Predictions of a model fitted to DFT for real and hypothetical materials (not first-principles results)

ML-r²SCAN run on Al8Ag4Y (I4/mmm), V_Y^0, under yttrium-rich conditions finished: defect formation energy = 2.54 eV